* HfSe2 monolayer supported on Nb (110): ML-r2SCAN+rVV10 with HSE06 band edges (remark: this method failed a lab check) barrier height ΦBn 0.23 eV
* TlSb(PO4)2 (P-3): ML-r2SCAN+rVV10 predicted energy gap 3.59 eV
* ScBi12O20 (No. 197): ML-DFT (r2SCAN) K0 59 GPa
* Pt2WMgSb2 (No. 122): ML-hybrid DFT (HSE06) predicted energy gap 0.32 eV